Predictions of a model fitted to DFT for possibly hypothetical materials (not first-principles results):

According to ML-r²SCAN, Ba3SmScO6 (R-3c) has a hole polaron binding of 290 meV. According to ML-r²SCAN, Sr4RuRh (C2/c) has a reflectance (dip in reflectance) of 43.6 %. At the ML-r²SCAN level, RaW3O10 (P2_1/c) shows a vibrational free energy (200 K) of 56.8 meV/atom. At the ML-r²SCAN with spin–orbit coupling level, Cs5Br4F (Immm) shows a conduction spin splitting coefficient α of 0.0000 eV Å.